Read every value below as a machine-learned estimate of what the stated method would give, not as a calculation or measurement. Some random noise has been added.

For In substituting for Si at the WSi2 (MoSi2 type)/SiGe(001) interface (remark: an idealized interface), ML-r2SCAN gives the segregation energy (dopant energy at the best interface site minus that inside the semiconductor) as -1.2 eV.
The ML-r2SCAN segregation energy (energy change on moving the dopant from inside the semiconductor to its most stable interface site) for an extra Na atom between lattice sites at the interface of SiGe(001) with an overlayer of amorphous Nb0.9Ti0.1O2.45 (remark: an idealized interface; a learned potential made the glass) is -3.5 eV.
For a system consisting of an interstitial Sc atom sitting between the Sc5Si3 film and the SiGe(001) surface (remark: an idealized interface), the ML-r2SCAN energy of segregation (dopant at the optimal interface site minus dopant in the semiconductor) is -2.4 eV.
Our ML-r2SCAN estimate of the segregation energy (minimum dopant energy over interface sites minus its energy within the semiconductor) for one Se atom in place of a host Si atom at the interface between NiSi (MnP type) and SiGe(110) (remark: an idealized interface) is about -1.7 eV.
We consider the Gd/Si(001) heterointerface hosting a single Zn atom replacing Si (remark: an idealized interface), for which the ML-r2SCAN dopant segregation energy is -1.67 eV.
Checked the ML-r2SCAN interfacial segregation energy for Sb at a site normally held by Si at the junction of Er5Si3 and Si(111) (remark: an idealized interface) and got -1.9 eV.
ML-r2SCAN bulk-to-interface segregation energy for Se occupying one Si site where GdSi2 (ThSi2 type) meets Si(001) (remark: an idealized interface): about -2.3 eV.
If you need the segregation energy (final minus initial energy as the dopant leaves the semiconductor interior for the best interface site) for the Au_i defect at the interface of Si(110) with an overlayer of Sb (remark: an idealized interface), ML-r2SCAN gives about -2.5 eV.
The interface segregation energy obtained with ML-r2SCAN for an interface between Os and Si(110) containing a single As atom replacing Si (remark: an idealized interface) is -0.79 eV.
